Surrogate-model predictions

monoclinic Nb2Se3(10-1)/rhombohedral PdCoO2(01-12) was studied in ML-predicted r2SCAN+rVV10, where its work of separation equals 0.67 J/m². Within ML-predicted r2SCAN+rVV10, Im-3m Nb(110) on Im-3m Fe(110) is found to have a work of separation of 5 J/m². Within ML-predicted r2SCAN+rVV10, cubic YSe(100)/orthorhombic SrZrO3(010) (remark: this method failed a lab check: work of separation) is found to have a work of separation of 1.39 J/m². orthorhombic PtSi(011)/tetragonal RbAgO(110) was studied in ML-predicted r2SCAN+rVV10 (remark: this method failed a lab check: work of separation), where its work of separation equals 0.66 J/m². Within ML-predicted r2SCAN+rVV10, cubic AuZn(100)/trigonal CaI2(0001) (remark: this method failed a lab check: work of separation) is found to have a work of separation of 0.25 J/m². orthorhombic Cu2GeTe3(010)/orthorhombic Rh2S3(001) was studied in ML-predicted r2SCAN+rVV10 (remark: this method failed a lab check: work of separation), where its work of separation equals 1.02 J/m². hexagonal SrAgP(10-12)/tetragonal LaCuOSe(102) was studied in ML-predicted r2SCAN+rVV10, where its work of separation equals 1.07 J/m². B2 SmRh(110)/body-centered cubic Ta(110) was studied in ML-predicted r2SCAN+rVV10, where its work of separation equals 3.72 J/m². Within ML-predicted r2SCAN+rVV10, orthorhombic CuTe(001)/cubic Rb2O(110) (remark: this method failed a lab check: work of separation) is found to have a work of separation of 0.5 J/m². hexagonal Hf3Al3C5(0001)/orthorhombic PtSi(101) was studied in ML-predicted r2SCAN+rVV10, where its work of separation equals 3.11 J/m². CaF2-type NiSi2(110)/cubic Cu3TaSe4(110) was studied in ML-predicted r2SCAN+rVV10 (remark: this method failed a lab check: work of separation), where its work of separation equals 1 J/m². tetragonal BaO2(001)/β-Zr2N2S(0001) was studied in ML-predicted r2SCAN+rVV10, where its work of separation equals 0.84 J/m². 3C-Ag(111)/rhombohedral PtTe(0001) was studied in ML-predicted r2SCAN+rVV10, where its work of separation equals 1.15 J/m². P21/c Ca3WO6(10-1) on I4mm Pb2ZrTiO6(100) [perovskite (110)] was studied in ML-predicted r2SCAN+rVV10, where its work of separation equals 2.54 J/m². Within ML-predicted r2SCAN+rVV10, cubic CoSi(110)/rhombohedral RbSmSe2(10-14) (remark: this method failed a lab check: work of separation) is found to have a work of separation of 0.78 J/m². Within ML-predicted r2SCAN+rVV10, B1 LiH(100)/kesterite-type Cu2ZnSnS4(001) is found to have a work of separation of 0.71 J/m².